Machine-learning estimates, not calculations

Calculations on a substitutional Ga impurity at the Si site adjacent to a substitutional Al impurity at the Si site in beta-silicon nitride with surrogate hybrid DFT (HSE06) yield a binding energy Eb for neutral pair from neutral constituents (energy cost of separating the pair) of 0.31 eV.